orthorhombic Cu1 S1 Sb1 Te1 in Pnma, at 300 K
functional: ML-DFT (r2SCAN)
anharmonic linewidth/frequency (heat-capacity-weighted, %): 4.3

rhombohedral Cu1 In2 O6 Sb1 in R3
functional: ML-DFT (r2SCAN)
cohesive energy with SOC: 4.3 eV per atom